Wherever a method is named below, the value is a machine-learned estimate of what it would give, not a calculation or measurement. Some random noise has been added.

Checked the estimated r2SCAN meta-GGA relaxed interfacial work of separation for In(101) deposited over 7.5e14 atoms/cm² of C on rock salt-type LiF(110) (remark: not checked against measurements) and got 0.40 J/m².
Going by estimated HSE06 hybrid DFT, the binding energy of the added interstitial for Si containing a single H interstitial attached to a monovacancy with one N substituted in its first shell (remark: all defects neutral) should be about 3.3 eV.
Estimated r2SCAN meta-GGA | the interface between Fe(110) and Pt-terminated delafossite-type PtCoO₂(0001) containing N at an areal density of 5.8 nm^-2 (remark: not checked against measurements) | relaxed work of separation (impurity left on the energetically preferred surface) | about 4.0 J/m²
We report the estimated HSE06 hybrid DFT complex binding energy (neutral defects, energy released on pairing) for a substitutional Cu dopant paired with a substitutional Pd dopant in α-Ge as 0.5 eV.
If you need the association energy (neutral pair from neutral constituents, energy released on pairing) for a missing calcium atom complexed with calcium-site arsenic (v_Ca–As_Ca) in cubic calcium fluoride, estimated HSE06 hybrid DFT gives 5.9 eV.
Within estimated r2SCAN meta-GGA, the relaxed separation work for the Pd(111)/Si₃N₄(101̄0) (β-silicon nitride type) interface after the addition of a sheet density of 1.4e15 B atoms per cm² (remark: not checked against measurements) comes to about 2.22 J/m².
The predicted solute segregation energy (energy with the dopant at its preferred interface site less that with it in the semiconductor) for one H atom in an interstitial position at the junction of NiSi (MnP type) and Ge(100) (remark: an idealized interface), using estimated r2SCAN meta-GGA, is -1.3 eV.
With exchange and correlation described by estimated r2SCAN meta-GGA, the dopant segregation energy (best interface site relative to the semiconductor interior, negative if the interface is preferred) for the Pt interstitial at the interface that Si(100) forms with HfH₂ (remark: an idealized interface) is -2.2 eV.
We consider Ti on Si(110) with one Zn atom in place of a host Si atom at the interface (remark: an idealized interface), for which the estimated r2SCAN meta-GGA interfacial segregation energy is about -2.08 eV.
The value we adopt for the estimated HSE06 hybrid DFT complex binding energy (neutral defects, positive means attraction) of the (Li_i–Fe_Ti) defect complex in antiferrodistortive SrTiO3 is 3.0 eV.
With exchange and correlation described by estimated HSE06 hybrid DFT, the interstitial binding energy (relative to the existing neutral cluster and a distant neutral interstitial, positive if bound) for the complex formed when the Ti_i defect joins the vacancy-centred Ge4V cluster in silicon-I is 2.91 eV.
The estimated r2SCAN meta-GGA segregation energy (dopant energy at the best interface site minus that inside the semiconductor) for a single Li interstitial at the buried interface of ZrPt₃-covered SiGe(110) (remark: an idealized interface) is -1.4 eV.
The estimated r2SCAN meta-GGA value of the dopant segregation energy (best interface site relative to the semiconductor interior, negative if the interface is preferred) for an interface between Y and Ge(100) containing the Ta_i defect (remark: an idealized interface) is about -3.2 eV.
The estimated HSE06 hybrid DFT result for the binding energy (positive if they attract) (between neutral defects) of the S–Pd complex (S_{O}–Pd_{Sn}) in rutile SnO2 (P4_2/mnm) is 1.5 eV.
